A fitted model's guesses for real and hypothetical materials (not simulated directly)

ML-DFT (r2SCAN) gives TiMnCoB2 (I-4m2, no. 119) a real dielectric function ε1(633 nm) of 1.
ML-DFT (r2SCAN) gives Ca4PtIn3 (Pmm2, no. 25) a real dielectric function ε1(633 nm) of -7.
ML-DFT (r2SCAN) gives YCu2GaS (P4/nmm, no. 129) a real dielectric function ε1(633 nm) of -2.
ML-DFT (r2SCAN) predicts that Sr4Ga7Ni4 (Pm, no. 6) has a real dielectric function ε1(633 nm) of -3.